Estimated by a model fitted to DFT

| formula | theory | ideal work of separation (W_sep) [J m⁻²] |
|---|---|---|
| P63/mmc Hf(0001) on Pnma IrSi(010) | ML-predicted r2SCAN+rVV10 | 5.27 |